Throughout this document, values are a machine-learned model's estimates of what the named functional would produce, not calculations or measurements. Some random noise has been added.

Result for one B atom in place of a host Si atom at the plane of contact between Re and Si(110) (remark: an idealized interface), surrogate r2SCAN level, interfacial segregation energy: -0.93 eV.
For a system consisting of a single Cl interstitial at the buried interface of Yb-covered Si(001) (remark: an idealized interface), the surrogate r2SCAN segregation energy (negative when the best interface site is more stable than a site inside the semiconductor) is -6.70 eV.
The entry for an interface between Ir and Si(110) containing In occupying one Si site (remark: an idealized interface) records the surrogate r2SCAN energy of segregation (dopant at the optimal interface site minus dopant in the semiconductor) as about -1.92 eV.
This section concerns one Bi atom in place of a host Si atom at the interface that SiGe(110) forms with NbGe2 (remark: an idealized interface), whose best-site segregation energy in surrogate r2SCAN is -1.2 eV.
Note on an extra Cr atom between lattice sites at the Si(001) face beneath a layer of TiAl2 (remark: an idealized interface): minimum segregation energy (interface minus semiconductor interior, at the most favourable site) with surrogate r2SCAN is -2.10 eV.
Surrogate r2SCAN | an interstitial Pd atom sitting between the Ru film and the Ge(001) surface (remark: an idealized interface) | bulk-to-interface segregation energy | -1.8 eV
With surrogate r2SCAN, the best-site segregation energy for one Au atom in an interstitial position at the WGe2 (MoSi2 type)/Si(111) interface (remark: an idealized interface) is -1.7 eV.
At the surrogate r2SCAN level, the dopant segregation energy for W at an interstitial site at the boundary between SiGe(001) and a film of Tm (remark: an idealized interface) is -2.1 eV.
In the surrogate r2SCAN description of interstitial H at the Ge(110) face beneath a layer of Sb (arsenic type) (remark: an idealized interface), the interface segregation energy (referenced to the dopant inside the semiconductor, negative if the best interface site attracts it) is -0.50 eV.
Within the surrogate r2SCAN approximation, the best-site segregation energy for an interstitial Au atom at an interface site in the Pt (fcc)/Ge(110) stack (remark: an idealized interface) takes the value about -2.11 eV.
